## BiGeS$_{4}$ (space group I$\bar{4}$2m)
ML-r2SCAN+rVV10 results
predicted E$_{gap}$: 0.71 eV

## K$_{2}$Sc$_{2}$Se$_{6}$U (space group C2/m), H interstitial (H$_\text{i}$)
ML-r2SCAN+rVV10 with HSE06 band edges results
remark: further charges may be stable
trap level E$_{t}$ − E$_{v}$ (0/+): 1.17 eV

## Fm$\bar{3}$m Ag(100)/Pbam PbZrO$_{3}$(011) interface
ML-r2SCAN+rVV10 results
remark: this method failed a lab check
work of interfacial separation: 0.85 J m⁻²

## Fm$\bar{3}$m SrTe(100) with a Fm$\bar{3}$m HfN(100) overlayer
ML-r2SCAN+rVV10 with HSE06 band edges results
remark: this method failed a lab check
Schottky barrier to the conduction band: -0.02 eV

## SiCH3 (space group No. 29)
ML-DFT (r2SCAN) results
electronic dielectric permittivity ε$_{el}$ (r2SCAN meta-GGA): 3.18

## P2O5 (space group Cc), C on P's site
ML-r2SCAN with HSE06 band edges results
remark: further charges may be stable
trap level E$_{t}$ − E$_{v}$ (−/0): 2.49 eV

## N$_{3}$O$_{11}$RbU (space group R$\bar{3}$c), T = 300 K
ML-DFT (r2SCAN) results
k$_{L}$ (no isotope scattering): 0.62 W/(m·K)

## amorphous In0.7Ti0.3O1.65 on monolayer MoTe2
ML-r2SCAN with hybrid band edges results
remark: a learned potential made the glass; this method failed a lab check
CBO (In$_{0.7}$Ti$_{0.3}$O$_{1.65}$ relative to MoTe$_{2}$): -0.43 eV